Estimates, from a fitted model

# ML-estimated lattice part of the thermal conductivity [W/m·K]; ML-estimated modulus of rigidity [GPa]; ML-estimated Debye temperature [K]; ML-estimated melting point [K]
ScSiTe3 (R-3) 2.25, 17.4, 190, 1223
Sc<sub>3</sub>SbTe<sub>7</sub>Sn (#164) 0.97, 21.0, 200, 1237
Cr-Au-Sn compound CrAuSn 2.00, 25.9, 200, 1052
RuGe<sub>0.18</sub>Sb<sub>2</sub>Te<sub>0.82</sub> 1.31, 43.5, 250, 1196
EuAgS2 1.07, 24.4, 220, 1452
neodymium iron osmium antimonide (Nd<sub>0.85</sub>Fe<sub>3.84</sub>Os<sub>0.16</sub>Sb<sub>12</sub>) 1.19, 57, 300, 1193
gadolinium cobalt antimonide (GdCoSb) 3.16, 48.6, 270, 1629
Bi<sub>0.37</sub>S<sub>3</sub>Sb<sub>1.63</sub> (#166) 0.93, 18.3, 210, 882